Neural-network predictions for real and hypothetical materials.

Ta2Au3P2 (C2/m, monoclinic) was studied in ML-r²SCAN, where its shear modulus of elasticity equals 44.4 GPa.
Sc6Bi2SbPb3 (Cmm2, orthorhombic) was studied in ML-r²SCAN, where its shear modulus of elasticity equals 34.6 GPa.